Properties predicted by machine learning (not first-principles results):

At the ML-r2SCAN meta-GGA level, a-Ga$_{22.2}$Y$_{9.4}$P$_{6}$O$_{62.4}$ (remark: a learned potential made the glass) shows a static dielectric constant of 11.4. At the ML-r2SCAN meta-GGA level, Zr4PtZn [I422] shows a formation energy from the elements of -0.50 eV per atom. According to ML-r2SCAN meta-GGA, Rb$_{2}$Al$_{2}$O(PO$_{4}$)$_{2}$ [P$\bar{1}$] has a CBM effective mass of 0.50 m0. According to ML-HSE06 + SOC, the AlGaAs (Al fraction 0.8125)/Al$_{0.3125}$Ga$_{0.6875}$As$_{0.75}$P$_{0.25}$ heterojunction, (110) orientation, at the in-plane lattice constant of Ge (remark: this method failed a lab check) has a VBM of Al$_{0.8125}$Ga$_{0.1875}$As relative to Al$_{0.3125}$Ga$_{0.6875}$As$_{0.75}$P$_{0.25}$ of -0.21 eV. According to ML-r2SCAN+rVV10, LaBe$_{2}$B$_{2}$O$_{6}$F [Pmn2$_{1}$] has a CBM effective mass of 16.9 m0. At the ML-r2SCAN+rVV10 level, Mg$_{2}$CuSe$_{4}$ [Pmmm] shows a formation energy from the elements of -0.77 eV per atom. According to ML-r2SCAN meta-GGA, ScCa$_{5}$Ru$_{6}$ [Cmmm] has an ω$_{p}$ of 4.50 eV. According to ML-r2SCAN+rVV10, the Sr(111)–TaC(001) interface (remark: this method failed a lab check) has a work of separation W$_{sep}$ of 1.44 J m-2. At the ML-r2SCAN meta-GGA level, the (21$\bar{3}$0) face of PtPd$_{3}$Ag$_{2}$ [P6/mmm] shows an E$_{surf}$ of 1.45 J m-2. At the ML-HSE06 hybrid DFT level, Ba$_{3}$Na$_{3}$TaV$_{2}$Se$_{12}$ [I4/mmm] shows an estimated VBM–CBM gap of 1.25 eV. At the ML-GGA-PBEsol level, WCr4Al [F-43m] shows a ρ(300 K) of 27.5 μΩ·cm. According to ML-r2SCAN meta-GGA, K$_{2}$V$_{4}$Pd$_{4}$ON [P4/mmm] has a K$_{0}$ of 68 GPa.